At the ML-r2SCAN meta-GGA level, Fe42Co34Zr6B18 amorphous alloy (remark: a learned potential made the glass; the modulus is about 15% above a fully relaxed glass's) shows a Young's modulus of 165 GPa.
According to ML-r²SCAN+rVV10, a dilute Al solute in P [Cmce] has a heat of solution from its element of 0.4 eV.
According to ML-RPBE, the (10-10) face of Sc2FeTe [P63/mmc, #194] has an adsorption energy of N by RPBE of -1.5 eV.
According to ML-r2SCAN meta-GGA, MgVNiSbRu2O12 [P21, #4] has a bulk modulus of 171 GPa.
At the ML-r2SCAN meta-GGA level, Ra10(PO4)6S [P-3, #147] shows a formation energy of -3.0 eV/atom.
At the ML-HSE06 + spin-orbit coupling level, an In0.1875Ga0.8125As0.625Sb0.375/MgSe1−xTex (x = 0.375) heterostructure, coherently strained to (001)-oriented Zn0.4375Cd0.5625Se (remark: this method failed a lab check) shows an electron barrier from the first layer into the second of 0.8 eV.
According to ML-r²SCAN+rVV10, K8Rb4Ru6Cl30O3 [I4/mmm, #139] has an estimated band gap of 0.5 eV.
According to ML-r2SCAN meta-GGA, K2ZnCl2F2 [C2/c, #15] has an estimated band gap of 5.2 eV.
According to ML-r2SCAN meta-GGA, the (100) face of Be2Ti2As3P [C2, #5] (from the bulk band edges) has an ionization potential of 5.2 eV.
According to ML-r²SCAN+rVV10, Sb8Cu9 [R-3m, #166] (remark: without LO-TO splitting) has a highest zone-center phonon of 207 cm-1.
At the ML-r2SCAN meta-GGA level, a-(HfO2)0.817(Sc2O3)0.183 (remark: a learned potential made the glass) shows a static dielectric constant of 20.
According to ML-r²SCAN+rVV10, AlH9C6NF5 [P21/c, #14] has an electron effective mass of 6 m_e.